Machine-learning estimates, not calculations

| Crystal | Functional | Remark | Work of separation [J/m²] |
|---|---|---|---|
| Pm-3m Pd3Sn(111) on Fm-3m Pb(110) | surrogate r2SCAN+rVV10 | - | 1.95 |
| trigonal TiSe2(0001)/cubic KCl(100) | surrogate r2SCAN+rVV10 | this method failed a lab check: work of separation | 0.23 |
| tetragonal Mo3B2(110)/antifluorite K2S(110) | surrogate r2SCAN+rVV10 | this method failed a lab check: work of separation | 1.1 |
| Im-3m Ra(110) on Pnma Ni2Ge(001) | surrogate r2SCAN+rVV10 | - | 2.24 |
| F-43m NiMnSb(110) on I-42d CuInSe2(110) | surrogate r2SCAN+rVV10 | this method failed a lab check: work of separation | 1.47 |
| tetragonal Sr4P2O(001)/half-Heusler YPtSb(100) | surrogate r2SCAN+rVV10 | - | 1.41 |
| Pb(001) on ZrO2(001) (tetragonal zirconia structure) | surrogate r2SCAN+rVV10 | this method failed a lab check: a work of adhesion's change between two substrates | 0.46 |
| Pb(001) coating on Hf-terminated orthorhombic perovskite-type SrHfO3(010) | surrogate r2SCAN+rVV10 | this method failed a lab check: a work of adhesion's change between two substrates | 0.63 |
| hexagonal SrPd5(0001)/orthorhombic YAlO3(110) | surrogate r2SCAN+rVV10 | this method failed a lab check: work of separation | 1.42 |
| hexagonal Pt2B(0001)/tetragonal TiAl3(112) | surrogate r2SCAN+rVV10 | - | 4.1 |
| L10 NbIr(100)/cubic CuI(100) | surrogate r2SCAN+rVV10 | this method failed a lab check: work of separation | 1.66 |
| cubic Cu3TaS4(100)/tetragonal AlGaAs2(001) [zincblende (100)] | surrogate r2SCAN+rVV10 | - | 1 |
| monoclinic NbAs2(10-1)/bcc Mo(110) | surrogate r2SCAN+rVV10 | - | 3.1 |
| tetragonal InGaP2(100) [zincblende (110)]/cubic AlAs(110) | surrogate r2SCAN+rVV10 | - | 1.95 |
| cubic TaIr3(100)/monoclinic CoGe(100) | surrogate r2SCAN+rVV10 | - | 4.32 |
| chalcopyrite ZnSnSb2(110)/rhombohedral RbHoSe2(10-14) | surrogate r2SCAN+rVV10 | - | 0.44 |